compound, space group, functional, smallest principal plasma frequency [eV]
RhRuAs₂, #31, ML-r²SCAN, 2.18
Ti₄HfC₄, #87, ML-r²SCAN, 3.22
Pd₂Zr₃Hf, #99, ML-r²SCAN, 4.04
Pt₂SrP₂, #129, ML-r²SCAN, 2.44
BaCa2AlNi, P-3m1, ML-r2SCAN+rVV10, 1.93
Ca3Ni4Si2, C2/m, ML-r²SCAN, 1.45
Zr₄Te₃Se, #65, ML-r2SCAN+rVV10, 2.03
PdNi₄Y₅, #123, ML-r²SCAN, 5.22